Machine-learning estimates, not calculations

compound, case, functional, "complex binding energy (Fermi level in the middle of the gap, energy released on pairing) [eV]"
4H-silicon carbide, (Ag_C + Be_Si) complex, estimated HSE06, 2.29